ML-r2SCAN+U+rVV10 and HSE06 gives K2InNpBr6 (I4/mmm) an electronic permittivity of 3.15.
ML-HSE06 hybrid DFT predicts that Cs$_{2}$Li$_{2}$TiS$_{4}$ (P4$_{2}$/mcm) has an electronic permittivity of 3.76.
ML-HSE06 hybrid DFT predicts that Li$_{3}$La$_{6}$CuMo$_{4}$S$_{2}$O$_{24}$ (P2$_{1}$/c) has an electronic permittivity of 4.23.
ML-r2SCANh predicts that Zn$_{2}$SiO$_{4}$ (zinc silicate) (Fddd) has an electronic permittivity of 3.04.
ML-r2SCAN meta-GGA gives CaCO3 (Pnma) an electronic permittivity of 2.73.
ML-HSE06 hybrid DFT predicts that LaInV$_{2}$O$_{8}$ (I$\bar{4}$m2) has an electronic permittivity of 4.02.
ML-r2SCAN meta-GGA predicts that RbCuTeS3 (P213) has an electronic permittivity by r2SCAN of 5.03.
ML-HSE06 hybrid DFT predicts that Cs$_{3}$NiO$_{2}$ (P4$_{2}$/mnm) has an electronic permittivity of 3.51.
ML-HSE06 hybrid DFT predicts that SiGe$_{2}$Te$_{3}$Se$_{4}$ (P2$_{1}$) has an electronic permittivity of 7.54.
ML-HSE06 hybrid DFT gives LiCrS$_{2}$ (P$\bar{3}$m1) an electronic permittivity of 7.03.
ML-r2SCAN meta-GGA gives Sr$_{2}$SnO$_{4}$ (strontium orthostannate) (Fddd) an electronic permittivity of 3.25.
ML-r2SCANh predicts that Ga$_{4}$B$_{2}$O$_{9}$ (P4$_{2}$mc) has an electronic permittivity of 3.21.